ML estimates for real and hypothetical materials (not calculations)

compound  space group  functional  remark  result
BaCu3Co8Si3As2  P4/nmm  ML-r2SCAN  -  atomisation energy per atom 4.47 eV per atom
Ba3Fe2Ge3As3Ir14  Cm  ML-r2SCAN  -  elastic stiffness constant C13 104 GPa
Rb2Sc3In3O10  Pnma  ML-r2SCAN  -  phonon free energy at 298 K 25 meV per atom
CaCrCoP2  I-4m2  ML-r2SCAN  -  root mean square (RMS) electron velocity on the Fermi surface 3.43 ×10⁵ m/s
non-crystalline 86Sc2O3–14Bi2O3 (mol%)  -  ML-r2SCAN+rVV10  a learned potential made the glass  mean nearest-neighbour bond distance 2.130 Å
CsAg4S3  P4/mmm  ML-r2SCAN  -  Debye-averaged speed of sound 1.73 km s⁻¹
In12Bi3Pd2Rh  Pm  ML-r2SCAN  -  volumetric mass density 8.51 g/cc
SrMg6Zn4  Pna2_1  ML-r2SCAN  -  interband contribution to ε_2 at 2 eV 19.4
Sm2Sc3Ga15  I4/mmm  ML-r2SCAN  -  optical absorption per unit volume of a small spherical particle in water between 700 and 1350 nm 3.28 μm²/μm³
Nb2Fe9Ag  P4/mmm  ML-r2SCAN  -  ρλ along the worst axis 36.2 ×10⁻¹⁶ Ω m²
LaBiMn2O2Se2  P4mm  ML-r2SCAN shifted to the HSE06 gap + spin-orbit coupling  -  real part of the refractive index for E ∥ c at 589 nm 3.24
La14ZnSb2PdN6O5  P3m1  ML-r2SCAN  -  Debye temperature 292 K